Estimates from a network trained on simulations for materials that may not exist.

[ML-r2SCAN+rVV10] Eu2O3 (Pbcn): energy distance from the lowest conduction band to the next = 0.00 eV
[ML-r2SCAN] YSc2Al (Pmma): solar absorptivity of the opaque material = 44.0 %